Output of a DFT surrogate for real and hypothetical materials.

At the ML-PBEsol level, the (113) surface of LaPt4Zn2Al (P4/mmm) shows a WF of 4.02 eV.
According to ML-r²SCAN, the NbU2C2(010) surface (Cmcm) has a WF of 2.87 eV.
According to ML-r²SCAN, the (001) surface of Pt2Be (I4/mcm) has a WF of 5.23 eV.
At the ML-r²SCAN level, the TiTe7(111) surface (P4/mmm) shows a WF of 4.64 eV.
According to ML-r²SCAN, the Mg2RhPd(100) surface (Fm-3m) has a WF of 3.86 eV.
At the ML-r²SCAN level, the (10-10) surface of Hf2CZr (P63/mmc) shows a WF of 3.73 eV.
At the ML-r²SCAN level, the SrPd3P2(112) surface (P4mm) shows a WF of 3.92 eV.
At the ML-r²SCAN level, the Ti2TaZr2N(10-12) surface (P63/mmc) shows a WF of 3.60 eV.
According to ML-r²SCAN, the MnPt2Cu(001) surface (P4/mmm) has a WF of 4.48 eV.
At the ML-r²SCAN level, the Nb11O13(102) surface (P4/mmm) shows a WF of 3.50 eV.
According to ML-r²SCAN, the Mo2W2N11(11-21) surface (P3m1) has a WF of 5.00 eV.
According to ML-r²SCAN, the Na4As3(0001) surface (R-3m) has a WF of 2.36 eV.